Estimates from a network trained on simulations for materials that may not exist (not first-principles results)

Crystal & Functional & Remark & VBM of In0.125Ga0.875As relative to Al0.875Ga0.125As0.75Sb0.25 [eV] \\
\hline
interface of InGaAs (In content 12.5%) with Al0.875Ga0.125As0.75Sb0.25, strained to InP (001) & ML-HSE06 with spin–orbit coupling & this method failed a lab check & 0.3 \\